Estimates for ideal, clean interfaces

compound; functional; remark; work of separation W_sep [J/m^2]
Pm-3m RuAl(100) on I4/mcm Hf2Ge(211); estimated r²SCAN+rVV10; -; 5.4
Li(100) (Im-3m) on ZrGe2(021) (Cmcm); estimated r²SCAN+rVV10; -; 1.79
Ru2Si(100) (Pnma) on Nb(110) (Im-3m); estimated r²SCAN+rVV10; -; 5.52
P4/mcc TaTe4(100) on P42/mnm SnO2(110); estimated r²SCAN+rVV10; this method failed a lab check: work of separation; 0.61
MoP(10-10) (P-6m2) on Lu2Ti2O7(100) (Fd-3m); estimated r²SCAN+rVV10; this method failed a lab check: work of separation; 1.1
I4/m Zr5Te4(100) on Pmc21 ScAlN2(010) [wurtzite (10-10)]; estimated r²SCAN+rVV10; this method failed a lab check: work of separation; 0.71
AuZn(110) (Pm-3m) on Ti(10-11) (P63/mmc); estimated r²SCAN+rVV10; -; 3.49
YGe3(021) (Cmcm) on MgMoN2(10-12) (P63/mmc); estimated r²SCAN+rVV10; this method failed a lab check: work of separation; 1.78
Pbcn Mo2C(010) on P42/mnm TiO2(101); estimated r²SCAN+rVV10; this method failed a lab check: work of separation; 2.97
Cu(111) (Fm-3m) on Ni2Si(100) (Pnma); estimated r²SCAN+rVV10; -; 3.19
P4/mbm Nb3B2(100) on Fdd2 Sr3P4(100); estimated r²SCAN+rVV10; this method failed a lab check: work of separation; 2.74
ZrO2(100) (Pca21) on CdAs2O6(10-10) (P-31m); estimated r²SCAN+rVV10; -; 2.61
ScRh3(111) (Pm-3m) on La2Pd2O5(110) (P42/m); estimated r²SCAN+rVV10; this method failed a lab check: work of separation; 2.08
TiO(20-1) (C2/m) on MoGe2(001) (Pnma); estimated r²SCAN+rVV10; -; 2.71
Nb(110) (Im-3m) on Ga2AsP(100) (P-4m2) [zincblende (110)]; estimated r²SCAN+rVV10; this method failed a lab check: work of separation; 2.65
Cu(100) (Fm-3m) on CsCl(100) (Pm-3m); estimated r²SCAN+rVV10; this method failed a lab check: work of separation; 0.54
VRh3(100) (Pm-3m) on WB(112) (I41/amd); estimated r²SCAN+rVV10; -; 5
MgF2(110) (P42/mnm) on SrZnO2(001) (Pnma); estimated r²SCAN+rVV10; -; 1.09
Pd4Se(100) (P-421c) on Bi2GeO5(100) (Cmc21); estimated r²SCAN+rVV10; this method failed a lab check: work of separation; 1.62
Co(0001)/SiC(110) (zinc blende structure); estimated r²SCAN+rVV10; this method failed its lab check; 3.52
RuAl(100) (Pm-3m) on Cu(100) (Fm-3m); estimated r²SCAN+rVV10; -; 3.85
Ir(111) (Fm-3m) on ScB2(11-20) (P6/mmm); estimated r²SCAN+rVV10; -; 5.13
ThTe(110) (Pm-3m) on PbI2(0001) (P63mc); estimated r²SCAN+rVV10; this method failed a lab check: work of separation; 0.6
Pm-3m KZnF3(100) on F-43m BeTe(100); estimated r²SCAN+rVV10; -; 1.44